Values estimated by a neural network for possibly hypothetical materials (not first-principles results).

[ML-r2SCAN+rVV10 with HSE06 band edges] P212121 BaSiO3 (001) on a F-43m CdTe (100) substrate, fit 2: VBM of BaSiO3 relative to CdTe = -2.55 eV
[ML-r2SCAN+rVV10 with HSE06 band edges] P63/mmc MnTe (0001) on a P-3m1 Pd3P2S8 (0001) substrate: VBM of MnTe relative to Pd3P2S8 = 1.45 eV
[ML-r2SCAN+rVV10 with HSE06 band edges] Fd-3m MgSc2S4(100) on P42/mnm TiO2(100): VBM of MgSc2S4 relative to TiO2 = 1.57 eV
[ML-r2SCAN+rVV10 with HSE06 band edges] I-42m Cu2WS4 (001) on a P41212 MgAs4 (100) substrate: VBM of Cu2WS4 relative to MgAs4 = -1.35 eV
[ML-r2SCAN+rVV10 with HSE06 band edges] Fm-3m Li2Te (111) on a P42/mnm ZnF2 (100) substrate: VBM of Li2Te relative to ZnF2 = 4.64 eV
[ML-r2SCAN+rVV10 with HSE06 band edges] P-4m2 InGaP2 (100) [zincblende (110)] on an I4/mmm La2O2Te (101) substrate: VBM of InGaP2 relative to La2O2Te = -0.73 eV
[ML-r2SCAN+rVV10 with HSE06 band edges] Pnma SrZrO3 (001) on a Pmc21 AlInN2 (100) [wurtzite (11-20)] substrate: VBM of SrZrO3 relative to AlInN2 = -1.91 eV
[ML-r2SCAN+rVV10 with HSE06 band edges] P-3m1 Sm2O2S (01-11) on a Fd-3m MgSc2S4 (110) substrate (remark: 4f levels left out): VBM of Sm2O2S relative to MgSc2S4 = 0.11 eV
[ML-r2SCAN+rVV10 with HSE06 band edges] Cmcm Gd3NbO7 (010) on a Fm-3m HgF2 (110) substrate (remark: 4f levels left out): VBM of Gd3NbO7 relative to HgF2 = 1.72 eV
[ML-r2SCAN+rVV10 with HSE06 band edges] I-42m Cu2ZnGeSe4(001) on Pmc21 ScAlN2(110) [wurtzite (10-10)]: VBM of Cu2ZnGeSe4 relative to ScAlN2 = 0.96 eV
[ML-r2SCAN+rVV10 with HSE06 band edges] F-43m ZnTe (110) on a Pm-3m KMnF3 (111) substrate, fit 2: VBM of ZnTe relative to KMnF3 = 1.46 eV
[ML-r2SCAN+rVV10 with HSE06 band edges] R-3m Cs2O (0001) on a F-43m GaAs (110) substrate: VBM of Cs2O relative to GaAs = 0.69 eV
[ML-r2SCAN+rVV10 with HSE06 band edges] F-43m AlP(110) on R-3m CuCrO2(1-102): VBM of AlP relative to CuCrO2 = 0.35 eV
[ML-r2SCAN+rVV10 with HSE06 band edges] P-3m1 SnS2 (0001) on a Fm-3m KCl (100) substrate: VBM of SnS2 relative to KCl = 0.02 eV
[ML-r2SCAN+rVV10 with HSE06 band edges] I-43m Li3NbO4(100) on P63mc ZnO(0001)A: VBM of Li3NbO4 relative to ZnO = -0.74 eV
[ML-r2SCAN+rVV10 with HSE06 band edges] P63/mmc Na3As(0001) on R-3m LaCuO2(01-12): VBM of Na3As relative to LaCuO2 = 1.99 eV
[ML-r2SCAN+rVV10 with HSE06 band edges] I4/mmm Sr3Ti2O7 (001) on an I-42d CuGaSe2 (110) substrate: VBM of Sr3Ti2O7 relative to CuGaSe2 = -2.12 eV
[ML-r2SCAN+rVV10 with HSE06 band edges] Pmn21 Cu2HgSiS4 (110) on an I41/a ZrGeO4 (001) substrate: VBM of Cu2HgSiS4 relative to ZrGeO4 = 3.38 eV
[ML-r2SCAN+rVV10 with HSE06 band edges] P3121 Se (10-10) on an I4mm Pb2ZrTiO6 (100) [perovskite (110)] substrate: VBM of Se relative to Pb2ZrTiO6 = 0.94 eV
[ML-r2SCAN+rVV10 with HSE06 band edges] Pnma MoO3(100) on I4/mcm AgAuF4(100): VBM of MoO3 relative to AgAuF4 = -1.40 eV
[ML-r2SCAN+rVV10 with HSE06 band edges] F-43m ScPtSb (110) on a Pnma CaMnO3 (010) substrate: VBM of ScPtSb relative to CaMnO3 = 2.38 eV
[ML-r2SCAN+rVV10 with HSE06 band edges] F-43m CdS (111)A on a R-3m MgAl2Se4 (0001) substrate: VBM of CdS relative to MgAl2Se4 = 0.13 eV
[ML-r2SCAN+rVV10 with HSE06 band edges] I-42m Ag2BaGeS4(001) on P4/nmm BaHBr(001): VBM of Ag2BaGeS4 relative to BaHBr = 0.99 eV
[ML-r2SCAN+rVV10 with HSE06 band edges] Fddd RuAl2 (001) on a R-3 CaSnF6 (01-12) substrate: VBM of RuAl2 relative to CaSnF6 = 7.02 eV